Machine-learning estimates, not calculations

Task: estimate the estimated HSE06 result for a substitutional Te atom neighboring an interstitial Co atom (Te<sub>Si</sub>–Co<sub>i</sub>) in silicon (remark: shallow levels aren't counted).
Answer: (3+/2+) level relative to the valence band maximum 0.13 eV

Q: What does surrogate HSE06 give for an As-for-N substitution neighboring a Zn-for-Al substitution (As<sub>N</sub>–Zn<sub>Al</sub>) in aluminum nitride?
A: The pairing energy ((As<sub>N</sub>–Zn<sub>Al</sub>)[3+] from As<sub>N</sub>[3+] + Zn<sub>Al</sub>[0], isolated defects minus complex) is 2.44 eV.

Task: estimate the ML-predicted HSE06 result for Ru migration by the interstitial mechanism in Cu2O [Pn-3m] (cuprite, charge +2).
Answer: migration barrier 1.38 eV

Q: What does ML-HSE06 give for a substitutional Ba atom neighboring a substitutional Ga atom (Ba<sub>C</sub>–Ga<sub>C</sub>) in cubic diamond (carbon)?
A: The pairing energy (E<sub>F</sub> at the VBM, isolated defects minus complex) is 4.57 eV.

Q: What does ML-HSE06 give for a Mg-for-C substitution neighboring an O-for-C substitution (Mg<sub>C</sub>–O<sub>C</sub>) in 4H-silicon carbide?
A: The pairing energy ((Mg<sub>C</sub>–O<sub>C</sub>)[3+] from Mg<sub>C</sub>[+] + O<sub>C</sub>[2+], isolated defects minus complex) is 0.4 eV.

Task: estimate the ML-estimated r2SCAN result for As hopping between interstitial positions in bixbyite yttria (singly positive).
Answer: migration barrier 1.06 eV

Task: estimate the ML-estimated HSE06 result for C on Zn's site next to I on S's site in zinc-blende ZnS [F-43m] (remark: shallow levels aren't counted).
Answer: (+/-) level's depth below the conduction band minimum 1.07 eV

Task: estimate the estimated HSE06 result for a Re-for-B substitution neighboring an interstitial Li atom (Re<sub>B</sub>–Li<sub>i</sub>) in cubic boron nitride.
Answer: pairing energy ((Re<sub>B</sub>–Li<sub>i</sub>)[3+] from Re<sub>B</sub>[2+] + Li<sub>i</sub>[+], isolated defects minus complex) -1.1 eV

Q: What does ML-estimated HSE06 give for Ga on Sc's site next to S on O's site in cubic Sc2O3 [Ia-3]?
A: The pairing energy ((Ga<sub>Sc</sub>–S<sub>O</sub>)[2-] from Ga<sub>Sc</sub>[2-] + S<sub>O</sub>[0], isolated defects minus complex) is 0.95 eV.

Q: What does ML-predicted HSE06 give for a B-for-Si substitution neighboring a Sc-for-Si substitution (B<sub>Si</sub>–Sc<sub>Si</sub>) in quartz (silicon dioxide) [P3<sub>2</sub>21, No. 154]?
A: The pairing energy ((B<sub>Si</sub>–Sc<sub>Si</sub>)[+] from B<sub>Si</sub>[0] + Sc<sub>Si</sub>[+], isolated defects minus complex) is 1.56 eV.

Q: What does ML-HSE06 give for a Lu-for-Ge substitution neighboring a vacancy on the Ge sublattice (Lu<sub>Ge</sub>–V<sub>Ge</sub>) in zincblende Si<sub>0.5</sub>Ge<sub>0.5</sub> (alloy with ordered site occupancy) (remark: shallow levels aren't counted)?
A: The (+/0) level relative to the valence band maximum is 0.2 eV.

Q: What does surrogate HSE06 give for an Al-for-Hf substitution neighboring a Sr-for-Hf substitution (Al<sub>Hf</sub>–Sr<sub>Hf</sub>) in hafnia [Pca2<sub>1</sub>, No. 29]?
A: The pairing energy (neutral pair from neutral constituents, isolated defects minus complex) is 1.45 eV.

Q: What does ML-predicted HSE06 give for Re on Hf's site next to interstitial Co in HfZrO4 [Pc] (an ordered alloy)?
A: The pairing energy (neutral pair from neutral constituents, isolated defects minus complex) is 0.65 eV.

Q: What does surrogate HSE06 give for an interstitial C atom neighboring an interstitial H atom (C<sub>i</sub>–H<sub>i</sub>) in tungstenite (tungsten disulphide) [P6<sub>3</sub>/mmc, No. 194]?
A: The pairing energy ((C<sub>i</sub>–H<sub>i</sub>)[0] from C<sub>i</sub>[0] + H<sub>i</sub>[0], isolated defects minus complex) is 2.47 eV.

Task: estimate the ML-estimated HSE06 result for a Ta-for-In substitution neighboring a vacancy on the P sublattice (Ta<sub>In</sub>–V<sub>P</sub>) in indium(III) phosphide (remark: shallow levels aren't counted).
Answer: (+/0) level relative to the valence band maximum 1.1 eV

Task: estimate the ML-r2SCAN result for Mn migration by the interstitial mechanism in TiO2 [P42/mnm] (rutile, charge +3).
Answer: migration barrier 1.08 eV